Output of a DFT surrogate for known or invented materials.

[ML-r²SCAN+rVV10 with HSE06 band edges] C2/m As2Te3(100) on Fm-3m MgS(100): valence band offset ΔE_v (positive if lower in the substrate) = 0.97 eV
[ML-r²SCAN+rVV10 with HSE06 band edges] Al₆Ge₅(10-11) on BaSe(100): valence band offset ΔE_v (positive if lower in the substrate) = 2.02 eV
[ML-r²SCAN+rVV10 with HSE06 band edges] BAs(110) on ZnO(0001)A, coincidence cell 2: valence band offset ΔE_v (positive if lower in the substrate) = 1.96 eV
[ML-r²SCAN+rVV10 with HSE06 band edges] F-43m InSb(110) on I-42m Cu2ZnGeS4(110): valence band offset ΔE_v (positive if lower in the substrate) = 0.86 eV
[ML-r²SCAN+rVV10 with HSE06 band edges] SrTiO₃(110) on Sc₂Se₃(001): valence band offset ΔE_v (positive if lower in the substrate) = -2.20 eV
[ML-r²SCAN+rVV10 with HSE06 band edges] NaI(110) on InGaP₂(112) [zincblende (110)]: valence band offset ΔE_v (positive if lower in the substrate) = -1.41 eV
[ML-r²SCAN+rVV10 with HSE06 band edges] ZnCN₂(110) on rhombohedral MoS₂(0001): valence band offset ΔE_v (positive if lower in the substrate) = -1.51 eV
[ML-r²SCAN+rVV10 with HSE06 band edges] BiOBr(001) on Rb₂CaH₄(001): valence band offset ΔE_v (positive if lower in the substrate) = -2.44 eV
[ML-r²SCAN+rVV10 with HSE06 band edges] Fm-3m KBr(110) on Pbcn MgNb2O6(010): valence band offset ΔE_v (positive if lower in the substrate) = 0.77 eV
[ML-r²SCAN+rVV10 with HSE06 band edges] CdF₂(111) on GaSb(110): valence band offset ΔE_v (positive if lower in the substrate) = -4.96 eV
[ML-r²SCAN+rVV10 with HSE06 band edges] K₂O(110) on orthorhombic CsPbBr₃(010): valence band offset ΔE_v (positive if lower in the substrate) = 0.05 eV
[ML-r²SCAN+rVV10 with HSE06 band edges] CaF₂(110) on ScNiSb(110): valence band offset ΔE_v (positive if lower in the substrate) = -6.94 eV
[ML-r²SCAN+rVV10 with HSE06 band edges] ZnCr₂O₄(100) on GaAs(100), coincidence cell 2: valence band offset ΔE_v (positive if lower in the substrate) = -1.85 eV
[ML-r²SCAN+rVV10 with HSE06 band edges] P63/mmc AgAlO2(10-10) on I-42d CuGaSe2(110): valence band offset ΔE_v (positive if lower in the substrate) = -1.74 eV
[ML-r²SCAN+rVV10 with HSE06 band edges] NaCl(100) on AlF₃(10-14): valence band offset ΔE_v (positive if lower in the substrate) = 4.11 eV
[ML-r²SCAN+rVV10 with HSE06 band edges] Ta₃N₅(001) on CsAgO(110): valence band offset ΔE_v (positive if lower in the substrate) = 1.49 eV
[ML-r²SCAN+rVV10 with HSE06 band edges] Ag₃AsS₄(010) on hexagonal CdSe(11-20): valence band offset ΔE_v (positive if lower in the substrate) = 0.00 eV
[ML-r²SCAN+rVV10 with HSE06 band edges] GaS(0001) on Ge(110): valence band offset ΔE_v (positive if lower in the substrate) = -1.51 eV
[ML-r²SCAN+rVV10 with HSE06 band edges] Pmn21 Cu2MgSiSe4(110) on P-31m SrSb2O6(10-12): valence band offset ΔE_v (positive if lower in the substrate) = 3.40 eV
[ML-r²SCAN+rVV10 with HSE06 band edges] As₂S₃(010) on Ag₂ZnSnS₄(001): valence band offset ΔE_v (positive if lower in the substrate) = -1.17 eV
[ML-r²SCAN+rVV10 with HSE06 band edges] Fddd Sc2Se3(001) on F-43m GaN(110): valence band offset ΔE_v (positive if lower in the substrate) = 1.10 eV
[ML-r²SCAN+rVV10 with HSE06 band edges] Bi₂In₄S₉(100) on Ba₂MgWO₆(100): valence band offset ΔE_v (positive if lower in the substrate) = 0.96 eV
[ML-r²SCAN+rVV10 with HSE06 band edges] AlF₃(01-12) on Sr₂Nb₂O₇(010): valence band offset ΔE_v (positive if lower in the substrate) = -3.01 eV
[ML-r²SCAN+rVV10 with HSE06 band edges] BaTe₂(112) on BeS(110): valence band offset ΔE_v (positive if lower in the substrate) = 2.24 eV
[ML-r²SCAN+rVV10 with HSE06 band edges] monoclinic BiVO₄(110) on AgBr(100): valence band offset ΔE_v (positive if lower in the substrate) = -1.39 eV
[ML-r²SCAN+rVV10 with HSE06 band edges] LaGaO₃(100) on SrZrN₂(10-14): valence band offset ΔE_v (positive if lower in the substrate) = -2.96 eV
[ML-r²SCAN+rVV10 with HSE06 band edges] BaNb₂O₆(010) on LiI(100): valence band offset ΔE_v (positive if lower in the substrate) = -2.29 eV
[ML-r²SCAN+rVV10 with HSE06 band edges] P4/nmm LiOH(001) on I-42m Cu2ZnGeSe4(101): valence band offset ΔE_v (positive if lower in the substrate) = -1.29 eV
[ML-r²SCAN+rVV10 with HSE06 band edges] InGaAs₂(001) [zincblende (100)] on BaAl₂Te₄(100): valence band offset ΔE_v (positive if lower in the substrate) = 1.52 eV
[ML-r²SCAN+rVV10 with HSE06 band edges] Bi₂Se₃(0001) on SiO₂(101) [P4₁2₁2]: valence band offset ΔE_v (positive if lower in the substrate) = 3.38 eV
[ML-r²SCAN+rVV10 with HSE06 band edges] BaMg₂Sb₂(10-11) on Cu₂GeSe₃(010): valence band offset ΔE_v (positive if lower in the substrate) = 0.27 eV
[ML-r²SCAN+rVV10 with HSE06 band edges] Na₂Se(110) on Ca₃Ti₂O₇(100), coincidence cell 2: valence band offset ΔE_v (positive if lower in the substrate) = 0.98 eV